{"compound": "P-3m1 Nd2O2Se(01-11) on C2/m CuAl(001), fit 4", "method": "ML-r2SCAN+rVV10", "remark": "this method failed a lab check", "work per unit area to separate the interface into two free surfaces [J/m^2]": 1.33}
{"compound": "P-3m1 ZrS2(0001) on a P63/mmc LiNbO2(0001) substrate", "method": "ML-r2SCAN+rVV10", "remark": "this method failed a lab check", "work per unit area to separate the interface into two free surfaces [J/m^2]": 0.91}
{"compound": "Pnnm Zr2Se(010) on an I4/mmm WSn2(110) substrate", "method": "ML-r2SCAN+rVV10", "remark": "this method failed a lab check", "work per unit area to separate the interface into two free surfaces [J/m^2]": 2.89}
{"compound": "P42/mnm GeO2(101) on a Pm-3n V3Sb(110) substrate", "method": "ML-r2SCAN+rVV10", "remark": "this method failed a lab check", "work per unit area to separate the interface into two free surfaces [J/m^2]": 4.95}
{"compound": "Fm-3m RbBr(100) on a Pm-3m Cu3Au(110) substrate", "method": "ML-r2SCAN+rVV10", "remark": "this method failed a lab check", "work per unit area to separate the interface into two free surfaces [J/m^2]": 0.63}
{"compound": "Cmcm BaPd(010) on a F-43m ZnTe(110) substrate", "method": "ML-r2SCAN+rVV10", "remark": "this method failed a lab check", "work per unit area to separate the interface into two free surfaces [J/m^2]": 0.88}
{"compound": "P42/mnm Bi2MgO6(110) on a P21/c As2Se3(010) substrate", "method": "ML-r2SCAN+rVV10", "remark": "this method failed a lab check", "work per unit area to separate the interface into two free surfaces [J/m^2]": 1.13}
{"compound": "P-62m CaAgP(10-10) on Pnma La2TiO5(001)", "method": "ML-r2SCAN+rVV10", "remark": "this method failed a lab check", "work per unit area to separate the interface into two free surfaces [J/m^2]": 1.48}
{"compound": "Pnma CaTiO3(010) on an I-42d SiO2(100) substrate, coincidence cell 2", "method": "ML-r2SCAN+rVV10", "remark": "this method failed a lab check", "work per unit area to separate the interface into two free surfaces [J/m^2]": 2.18}
{"compound": "F-43m AlP(100) on an I4/mmm MoSi2(001) substrate", "method": "ML-r2SCAN+rVV10", "remark": "this method failed a lab check", "work per unit area to separate the interface into two free surfaces [J/m^2]": 2.34}
{"compound": "P-4m2 InGaAs2(112) [zincblende (110)] on P42/mnm MgTa2O6(101)", "method": "ML-r2SCAN+rVV10", "remark": "this method failed a lab check", "work per unit area to separate the interface into two free surfaces [J/m^2]": 0.59}
{"compound": "Pm-3m PrMg(100) on a Pm-3m BaSnO3(100) substrate", "method": "ML-r2SCAN+rVV10", "remark": "this method failed a lab check", "work per unit area to separate the interface into two free surfaces [J/m^2]": 4.10}
{"compound": "P4/mmm TaRu(101) on an I41/a SrMoO4(001) substrate", "method": "ML-r2SCAN+rVV10", "remark": "this method failed a lab check", "work per unit area to separate the interface into two free surfaces [J/m^2]": 1.92}
{"compound": "Fm-3m CaTe(100) on a Cmc21 Zn2PN3(100) substrate", "method": "ML-r2SCAN+rVV10", "remark": "this method failed a lab check", "work per unit area to separate the interface into two free surfaces [J/m^2]": 0.67}
{"compound": "R-3m GaGeTe(0001) on a P63/mmc Hf3Al3C5(0001) substrate", "method": "ML-r2SCAN+rVV10", "remark": "this method failed a lab check", "work per unit area to separate the interface into two free surfaces [J/m^2]": 1.15}
{"compound": "I-42d CuPN2(100) on a P-4m2 AlGaAs2(112) [zincblende (110)] substrate", "method": "ML-r2SCAN+rVV10", "remark": "this method failed a lab check", "work per unit area to separate the interface into two free surfaces [J/m^2]": 1.61}
{"compound": "Fd-3m ZnGa2O4(100) on P6/mmm LaZn5(11-21)", "method": "ML-r2SCAN+rVV10", "remark": "this method failed a lab check", "work per unit area to separate the interface into two free surfaces [J/m^2]": 2.47}
{"compound": "C2 Ni5Ge3(100) on Pm-3m Ca3BiN(110)", "method": "ML-r2SCAN+rVV10", "remark": "this method failed a lab check", "work per unit area to separate the interface into two free surfaces [J/m^2]": 1.88}
{"compound": "P63/mmc Tl(10-10) on a P-3m1 Ni2In3(01-11) substrate, coincidence cell 3", "method": "ML-r2SCAN+rVV10", "remark": "this method failed a lab check", "work per unit area to separate the interface into two free surfaces [J/m^2]": 1.30}
{"compound": "P-31m InSiTe3(0001) on a R-3 CaSnF6(01-12) substrate", "method": "ML-r2SCAN+rVV10", "remark": "this method failed a lab check", "work per unit area to separate the interface into two free surfaces [J/m^2]": 0.17}
{"compound": "P21/c Bi2O3(010) on a Pm-3m BaSnO3(100) substrate", "method": "ML-r2SCAN+rVV10", "remark": "this method failed a lab check", "work per unit area to separate the interface into two free surfaces [J/m^2]": 1.14}
{"compound": "I4/mcm Ta5Ge3(110) on a P63/mmc Nb2AlC(0001) substrate", "method": "ML-r2SCAN+rVV10", "remark": "this method failed a lab check", "work per unit area to separate the interface into two free surfaces [J/m^2]": 4.79}
{"compound": "P4/mmm Ba2Nb5O9(001) on a P63/mmc PtSn(10-10) substrate", "method": "ML-r2SCAN+rVV10", "remark": "this method failed a lab check", "work per unit area to separate the interface into two free surfaces [J/m^2]": 1.05}
{"compound": "Cmce Bi2TeO6(010) on an I-42d CuInS2(101) substrate, coincidence cell 2", "method": "ML-r2SCAN+rVV10", "remark": "this method failed a lab check", "work per unit area to separate the interface into two free surfaces [J/m^2]": 1.05}